Estimated by a model fitted to DFT

1. cubic BAs (space group F-43m), nearest-neighbor pair of Si at an As site and Mn in place of one B atom: ML-estimated HSE06 (remark: shallow levels aren't counted) E_C − ε(0/-1) 1.61 eV